Neural-network predictions for known or invented materials.

Formula; Space group; Case; Theory; Remark; Result
amorphous Sn0.59Ge0.26In0.15O1.93; -; -; ML-r2SCAN; a learned potential made the glass; static dielectric constant 13.4
Ca28CoGa24Mn7Pt12; #12; -; ML-r2SCAN; -; energy of formation -0.68 eV/atom
AlGa3O12Sc4; #38; scandium interstitial migration, ion charge: 2, path: the easiest; ML-r2SCAN on a learned potential's paths; -; migration barrier 1.51 eV
amorphous Al0.43Y0.25Ge0.21Ta0.11O1.72; -; -; ML-r2SCAN; a learned potential made the glass; predicted gap with tail states 4.09 eV